Ag1 Pd6 Sc5 [Immm, #71] was studied in ML-DFT (r2SCAN), where its plasma energy equals 4.8 eV. Within ML-DFT (r2SCAN), TiAl3 [I4/mmm] is found to have a ρ(300 K) of 11 micro-ohm cm. the hexagonal ScB2(10-11)/C49 ZrSi2(001) interface was studied in ML-r2SCAN+rVV10 (remark: this method failed a lab check), where its ideal work of separation equals 2.6 J/m^2. the Mo3Si–3C-SiC(110) interface was studied in ML-DFT (r2SCAN), where its interface energy E_int equals 2.7 J/m^2. Ga1 La2 Sb3 Se12 Y2 [P21/c, #14] (temperature: 300) was studied in ML-r2SCAN+D4, where its isotope-pure κ_ph at T = 300 K, averaged over directions (BTE, r2SCAN) equals 0.6 W/(m·K). A neutral Sr vacancy defect in strontium metaplumbate (SrPbO3) [Pm-3m, #221] (Sr-rich) was studied in ML-DFT (r2SCAN), where its E_f equals 8.8 eV. Within ML-r2SCAN+rVV10, Li1 O2 Pr1 [P21/c, #14] is found to have a shear modulus of 59 GPa. Within ML-DFT (r2SCAN), AuAg on amorphous Al2O3 (remark: a learned potential made the glass; this method failed a lab check) is found to have a gate electrode EWF of 4.4 eV. B3 K2 Na1 Rb2 Se9 Tl4 [P-1, #2] was studied in ML-r2SCAN+rVV10, where its isotope-pure κ_ph at T = 300 K, averaged over directions (BTE, r2SCAN) equals 0.26 W/(m·K). The (110) surface of F5 K1 Na1 Nb1 O1 [Pna21, #33] was studied in ML-DFT (r2SCAN), where its surface energy γ equals 0.3 J/m^2. Within ML-DFT (r2SCAN), the (101) surface of Ge1 La1 Zn1 [Pnma, #62] is found to have a surface energy γ of 0.9 J/m^2. Within ML-r2SCAN with HSE06 band edges, H in an interstitial position in Mg3 O6 W1 [R-3, #148] (remark: further charges may be stable) is found to have a (+1/0) CTL above the VBM of 3.8 eV. Within ML-HSE06+SOC, GaAs/In0.25Al0.75As0.3125P0.6875 grown on GaAs(001) (remark: this method failed a lab check) is found to have a valence band offset ΔE_v (positive if lower in In0.25Al0.75As0.3125P0.6875) of 0.7 eV. Within ML-DFT (r2SCAN), TaAg3Ti12 [P4/mmm] is found to have a ΔH_f of 0.0 eV atom⁻¹. the TiO2(101) (I41/amd)/cubic CoSi(100) interface was studied in ML-r2SCAN+rVV10 (remark: this method failed a lab check), where its ideal work of separation equals 1.2 J/m^2. Within ML-DFT (r2SCAN), the a-Al2O3–Ag3Ru interface, with 4.5 interfacial O atoms per nm² (remark: a learned potential made the glass) is found to have an unrelaxed work of adhesion of 2.1 J/m^2. Within ML-hybrid DFT (HSE06), Cl on O's site in Ag2ScInO4 [P-3m1] (remark: further charges may be stable) is found to have a (0/−1) CTL above the VBM of 2.4 eV. Within ML-r2SCAN, quasi-harmonic to first order, Li6 O4 Zn1 [P42/nmc, #137] is found to have an α_V/3 at 300 K (r2SCAN) of 17 ×10⁻⁶ K⁻¹. Within ML-HSE06+SOC, AlAs0.625P0.375/In0.125Al0.8125Ga0.0625As on GaAs(001) (remark: this method failed a lab check) is found to have a valence band offset ΔE_v (positive if lower in In0.125Al0.8125Ga0.0625As) of -0.3 eV. Within ML-DFT (r2SCAN), the (201) surface of Au1 Cu4 Sr1 [Cmmm, #65] is found to have a work function Φ of 3.4 eV. Within ML-r2SCAN+rVV10 with HSE06 band edges, orthorhombic NiSi(001) on TiO2(101) (I41/amd) (remark: this method failed a lab check) is found to have an electron Schottky barrier of 0.1 eV. Within ML-r2SCAN+U, the (001) surface of Li3CoO3 [P-1] (from the bulk band edges) is found to have an ionization potential of 4.4 eV. Within ML-DFT (r2SCAN), the a-Al2O3–MnTi interface (remark: a learned potential made the glass) is found to have an unrelaxed work of adhesion of 3.3 J/m^2. Within ML-r2SCAN+D4, the (0001) surface of platinum(IV) selenide (PtSe2) [P-3m1, #164] is found to have an ionization potential of 5.3 eV. ML MoTe2 on an Al(111) electrode was studied in ML-r2SCAN+rVV10, where its rigid work of separation equals 0.4 J/m^2. Within ML-r2SCAN+rVV10, C3H12Ag2Br2N6S3 [P2/c, #13] is found to have a ΔH_f of -0.3 eV atom⁻¹. Al1 Pd6 Y3 [Cmc21, #36] was studied in ML-r2SCAN0, where its high-frequency dielectric constant equals 10. Ru/Nb site exchange in Al1 Nb7 Ru21 [Cmmm, #65] (charge: 0) was studied in ML-DFT (r2SCAN), where its E_f (close antisite pair) equals 0.0 eV. In2 S6 Si1 Tl2 [P1, #1] was studied in ML-r2SCAN+rVV10, where its predicted E_gap equals 2.4 eV. the hexagonal CaAgAs(10-10)/orthorhombic AlGaN2(100) [wurtzite (11-20)] interface was studied in ML-r2SCAN+rVV10 (remark: this method failed a lab check), where its ideal work of separation equals 1.6 J/m^2. Within ML-r2SCAN+rVV10, Bi4 Ca7 Pt4 Sr1 [Cmmm, #65] is found to have a shear modulus of 26 GPa. Within ML-DFT (r2SCAN), the (100) surface of Ga2S3 [Imm2] is found to have an ionization potential of 6.5 eV.